Surrogate-model predictions

compound & functional & remark & work per unit area to separate the interface into two free surfaces [J/m^2] \\
\hline
fcc Th (100)/cubic Ta$_3$Al$_2$C (100) & ML-r2SCAN+rVV10 & - & 3.59 \\
rhombohedral Bi$_4$Se$_3$ (0001)/fcc Rh (111) & ML-r2SCAN+rVV10 & - & 1.69 \\
tetragonal Nb$_5$Ge$_3$ (110)/orthorhombic Co$_2$Si (100) & ML-r2SCAN+rVV10 & - & 4.97 \\
P63/mmc Ti3AlC2(0001) on Fm-3m NaCl(100) & ML-r2SCAN+rVV10 & this method failed a lab check: work of separation & 0.59 \\
cubic Nb$_3$Ge (111)/fcc Th (111) & ML-r2SCAN+rVV10 & - & 2.97 \\
Fm-3m TaN(100) on Fd-3m LiZn(111) & ML-r2SCAN+rVV10 & - & 1.47 \\
L12 NbRh$_3$ (111)/hexagonal Ti$_2$InN (0001) & ML-r2SCAN+rVV10 & - & 5.38 \\
cubic RuAl (100)/hexagonal ZrB$_2$ (10-11) & ML-r2SCAN+rVV10 & - & 5.59 \\
bcc Nb (110)/enargite Cu$_3$AsS$_4$ (110) & ML-r2SCAN+rVV10 & this method failed a lab check: work of separation & 3.27 \\
α-Pt$_2$Si (112)/rhombohedral LaAlO$_3$ (01-12) & ML-r2SCAN+rVV10 & this method failed a lab check: work of separation & 1.77 \\
tetragonal MnIr (110)/fcc Rh (111) & ML-r2SCAN+rVV10 & - & 5.09 \\
cubic LaNi$_2$ (110)/B2 TiTc (110) & ML-r2SCAN+rVV10 & - & 3.53 \\
trigonal Sc$_2$C (01-11)/monoclinic Ni$_5$Ge$_3$ (110) & ML-r2SCAN+rVV10 & - & 2.98 \\
orthorhombic Co$_2$Si (101)/rhombohedral KLaS$_2$ (0001) & ML-r2SCAN+rVV10 & this method failed a lab check: work of separation & 0.47 \\
P63/mmc C(0001) on Cmcm Gd3NbO7(111) & ML-r2SCAN+rVV10 & this method failed a lab check: work of separation & 0.65 \\
tetragonal InBi (001)/cubic YB$_{12}$ (100) & ML-r2SCAN+rVV10 & - & 1.01 \\